Estimated by a model fitted to DFT

* CrB-type NiB (111) grown on face-centered cubic Pd (111): surrogate r2SCAN+rVV10 work of separation 4.11 J m-2